Learned estimates of DFT results for materials that may not exist:

ML-HSE06+SOC run on Hg0.1875Zn0.25Cd0.4375Mg0.125Te/CdTe on CdTe(001) (remark: this method failed a lab check) finished: hole barrier from the first layer into the second = 0.08 eV
ML-HSE06+SOC run on Zn0.5Mg0.5Se0.5Te0.5/Al0.5625Ga0.4375As on InP(001) (remark: this method failed a lab check) finished: hole barrier from the first layer into the second = -0.56 eV